Estimates, from a fitted model

Table. ML-estimated static dielectric constant ε_s.
ScSbSSe2 (R-3m, No. 166) = 48.1
Nd2MnCoO6 = 17.8
BaZn5As2P2 = 22.0
Ca1.96Na0.04ZnSi2O7 = 10.9
beryllium magnesium oxide Be0.13Mg0.87O = 10.0
lead tin titanium oxide PbSn0.74Ti0.26O3 = 212
Gd2Er2B2Se2O7 = 14.3
Sr2Cu2Ti3H4O12 (P2_1/m, No. 11) = 18.8
yttrium iron selenide YFeSe3 = 18.2
BaCa(SO4)2 = 9.4
CaCdTeO5 = 12.2
Ca2SrSO6 = 10.4
Bi9I2ClO18 = 30.0
sodium iron vanadium oxide NaFeVO4 = 14.0
cesium ruthenium oxide Cs2RuO3 = 12.4
CoZnHPbO5 = 14.0
Pr2SrAl2V2O12 = 13.5
Zn(HSO3)2 = 6.3
TlSbPF11 = 5.3
strontium magnesium indium oxide SrMgIn2O5 = 12.9
MgCu2Ge2O7 (P-42_1m, No. 113) = 8.4
NdIO = 12.2
Ca2FeGe2O7 = 11.8
Al0.73B0.27N = 9.5
ErAlO3 = 15.6
NiS0.6Se1.4 (Pa-3) = 15.1
PbTi0.84Hf0.16O3 = 121
indium chloride InCl3 = 6.4
barium zirconium thallium oxide Ba3Zr2Tl6O16 = 27.0
lead tin ruthenium oxide PbSnRuO6 = 27.6
BeGaGeO4(OH) = 7.4
praseodymium calcium aluminum oxide Pr0.8Ca0.2AlO3 = 20.6